Neural-network predictions.

We ran ML-r2SCAN+rVV10 on non-crystalline aluminum silicon zirconium titanium oxide (Al$_{0.38}$Si$_{0.37}$Zr$_{0.17}$Ti$_{0.08}$O$_{1.81}$) (remark: a learned potential made the glass) and found that its mass density (ρ) is 3.22 g/cm³.